ML estimates for real and hypothetical materials (not calculations)

tetragonal Cl2 K2 Pb1 Te1 [I4/mmm] | ML-hybrid DFT (HSE06) | estimated bandgap: 1.72 eV
orthorhombic Mg1 N6 Zr4 [Cmcm] | ML-hybrid DFT (HSE06) | estimated bandgap: 1.36 eV
tetragonal As2 La1 Ti2 [P4/nmm] | ML-hybrid DFT (HSE06) | estimated bandgap: 0.00 eV
TlCuS2 [Pnma] | ML-hybrid DFT (HSE06) | estimated bandgap: 0.20 eV
rhombohedral Br8 Cd1 Hg2 Mg1 [R3m] | ML-hybrid DFT (HSE06) | estimated bandgap: 2.82 eV
rhombohedral I8 Mg1 Mn3 [R-3m] | ML-hybrid DFT (HSE06) | estimated bandgap: 3.47 eV
orthorhombic Co1 Cs2 I4 [Pnma] | ML-hybrid DFT (HSE06) | estimated bandgap: 3.46 eV
Gd6Sc2TlSbO15 [Ia-3] | ML-hybrid DFT (HSE06) | estimated bandgap: 3.04 eV
Na10NdSi12 [I-43m] | ML-hybrid DFT (HSE06) (remark: 4f levels left out) | estimated bandgap: 1.01 eV
monoclinic Li5 P3 Si1 [Cc] | ML-DD-r2SCANH with spin-orbit coupling | estimated bandgap: 2.02 eV
cubic Hg4 S3 Se1 [P-43m] | ML-DD-RSH-CAM with spin-orbit coupling | estimated bandgap: 0.43 eV
orthorhombic C10H7ClN2O2 [P212121] | ML-hybrid DFT (HSE06) | estimated bandgap: 3.60 eV